# A fitted model's guesses for real and hypothetical materials

With ML-r2SCAN+rVV10, we obtain for bilayer TiBr (remark: this method failed a lab check) a work of separation of 0.251 J/m².

With ML-r2SCAN+rVV10, we obtain for Cd$_{3}$ZnMg$_{6}$Se$_{7}$S$_{3}$ (space group P2) a mean linear thermal expansion at 300 K of 4.8 ppm/K.

With ML-r2SCAN+rVV10, we obtain for Mo (110) (Im$\bar{3}$m) on a KZnF$_{3}$ (110) (Pm$\bar{3}$m) substrate (remark: this method failed a lab check) a work of separation of 1.26 J/m².

With ML-DFT-HSE06, we obtain for CrHoO$_{4}$Br (space group Cc) (remark: 4f levels left out) an estimated band gap of 1.82 eV.

With ML-r2SCAN+rVV10, we obtain for TiTaPbOx glass (Ti:Ta:Pb = 57:25:18) (remark: a learned potential made the glass) a formation energy of -3.00 eV/atom.

With ML-DFT-r2SCAN, we obtain for the (111) surface of Ti4Ru7Ga6 (space group Im-3m) a surface energy of 1.90 J/m².

Calculations on a film of crystalline NbTiN$_{2}$ on a-Al$_{2}$O$_{3}$, with 4.5 interfacial O atoms per nm² with ML-DFT-r2SCAN (remark: a learned potential made the glass) yield a unrelaxed work of separation of 3.78 J/m².

With ML-DFT-HSE06, we obtain for amorphous Y58Si36Ta6 oxide (remark: a learned potential made the glass) an estimated gap with tail states of 5.45 eV.

With an ML model of the study of adsorption in HSE06 (starting from r2SCAN+rVV10's structures), we obtain for the (20$\bar{2}$1) surface of HfGaN$_{2}$ (space group P6$_{3}$/mmc) an adsorption energy of O by HSE06 of -0.93 eV.

With ML-r2SCAN+rVV10 with HSE06 band edges, we obtain for the LaAlO$_{3}$ (0001) (R$\bar{3}$c)/C (111) (Fd$\bar{3}$m) interface a valence offset (film less substrate) of -1.66 eV.

Calculations on Co$_{2}$BaO$_{4}$ (space group P4$_{1}$22) with ML-DFT-r2SCAN yield an electronic permittivity by r2SCAN of 5.92.

With ML-r2SCAN+rVV10 with HSE06 band edges, we obtain for the Sb$_{2}$Se$_{3}$ (100) (Pnma)/TiS$_{3}$ (001) (P2$_{1}$/m) interface a valence offset (film less substrate) of 0.29 eV.

Calculations on amorphous Ta$_{0.8}$Te$_{0.16}$Si$_{0.04}$O$_{2.4}$ with ML-r2SCAN with HSE06's shift (remark: a learned potential made the glass; this method failed a lab check) yield an estimated Tauc gap of 4.43 eV.

With ML-r2SCAN+rVV10, we obtain for amorphous S38N48C14 at 2.552 g/cm³ (remark: a learned potential made the glass) a formation energy of 0.11 eV/atom.

Calculations on a Sr/AlSb (001) Schottky contact with ML-DFT-r2SCAN yield an interface energy of -2.34 J/m².

Calculations on AlAuCaGe$_{2}$ (space group C2/m) with ML-DFT-r2SCAN yield a bulk modulus of 74 GPa.

Calculations on I41md NbP(001) on Fm-3m YH2(111) with ML-r2SCAN+rVV10 (remark: this method failed a lab check) yield a work of separation of 2.62 J/m².

Calculations on Hg$_{2}$Ag$_{2}$SrO$_{4}$ (space group P4/nbm) with ML-DFT-HSE06 yield an estimated band gap of 2.04 eV.

With ML-DFT-r2SCAN, we obtain for Be5NiTe6 (space group P42/mmc) an electronic permittivity of 7.87.

Calculations on a film of Ca$_{3}$W on a-ZrO$_{2}$ with ML-DFT-r2SCAN (remark: a learned potential made the glass) yield a unrelaxed work of separation of 3.43 J/m².

With ML-DFT-r2SCAN, we obtain for amorphous Ta60Ni15Si25 (remark: a learned potential made the glass) a formation energy of -0.26 eV/atom.

With ML-r2SCAN+rVV10 with HSE06 band edges, we obtain for KMgF$_{3}$ (110) with a Rh (001) overlayer an electron barrier of 3.84 eV.

With ML-DFT-r2SCAN, we obtain for NiAg$_{5}$GeAu$_{4}$ (space group P4mm) a shear modulus of 24.5 GPa.

Calculations on Ba0.5Ca0.5TiO3/AgTaO3 on NdScO3(001) with an ML model of a dielectric-dependent hybrid+SOC (remark: this method failed a lab check) yield a hole barrier from the first layer into the second of -0.31 eV.

Calculations on amorphous silicon strontium oxynitride (Sr/(Si+Sr) = 0.1, N/(N+O) = 0.32) with ML-DFT-r2SCAN (remark: a learned potential made the glass) yield an estimated gap with tail states of 3.49 eV.

Calculations on PtSi (111) with a Ru (0001) overlayer with ML-r2SCAN+rVV10 (remark: this method failed a lab check) yield a work of separation of 3.85 J/m².

Calculations on the neutral carbon vacancy in CsH$_{12}$C$_{15}$N$_{7}$O$_{9}$ (space group Cc) (under carbon-rich conditions) with ML-DFT-r2SCAN yield a formation energy of 0.20 eV.

With ML-DFT-HSE06, we obtain for Y$_{3}$SbC$_{2}$Te$_{2}$ (space group P3m1) an estimated band gap of 0.00 eV.

Calculations on the Zn–W antisite pair in Zn$_{45}$W$_{7}$ (space group C2/m) (charge: 0) with ML-DFT-r2SCAN yield an energy to exchange two nearby atoms of 1.18 eV.

Calculations on C$_{14}$H$_{14}$N$_{4}$ (space group P$\bar{1}$) with ML-DFT-HSE06 yield an electronic permittivity of 3.00.

With ML-r2SCAN+rVV10, we obtain for Ga$_{2}$ZnS$_{4}$ (space group I$\bar{4}$) (temperature: 300) a mean lattice thermal conductivity with one isotope of each element at 300 K by the Boltzmann equation in r2SCAN of 15.8 W/(m K).

Calculations on SiGe (Ge content 21.875%)/SiGe (Ge content 62.5%) (substrate: Si$_{0.5}$Ge$_{0.5}$(001)) with ML-HSE06+SOC (remark: this method failed a lab check) yield a hole barrier from the first layer into the second of -0.29 eV.